Estimated by a model fitted to DFT

| compound | symmetry | case | functional | result |
|---|---|---|---|---|
| ZrO2 | P21/c | B on interstitial sites [+1], monoclinic | surrogate r2SCAN | long-range migration barrier 1.25 eV |
| 4H-SiC | - | vacancy-assisted Cr on Si sites (with V_Si), q = +2 | ML-estimated HSE06 | migration energy 5.65 eV |